Compound & Space group & System & Theory & Remark & Result \\
\hline
LiHI$_{2}$ & Immm & - & ML-r2SCANh & without LO-TO splitting & highest Γ-point phonon frequency 1027 cm-1 \\
SbBr$_{3}$ (antimony tribromide) & P$\bar{3}$1m & point defect N$_{\mathrm{Sb}}$ & ML-DD-RSH-CAM & further charges may be stable & transition level ε(0/-) measured from the VBM 1.57 eV \\
amorphous Pb55Si45 oxide & - & - & ML-r2SCAN with HSE06's shift & a learned potential made the glass; this method failed a lab check & estimated optical band gap E$_{g}$ from the Tauc plot 3.74 eV \\
AgCr(SO4)2 & C2/m & - & ML-r2SCAN & without LO-TO splitting & highest Γ-point phonon frequency 1278 cm-1 \\